At the ML-r2SCAN level, Zr3SnN4 (C2/m) shows a modulus of elasticity of 222 GPa. At the ML-r2SCAN shifted to the HSE06 gap level, MnBa$_{2}$NaN$_{4}$ (No. 11) shows a direct optical absorption onset E$_{onset}$ at 1 μm⁻¹ of 2.1 eV.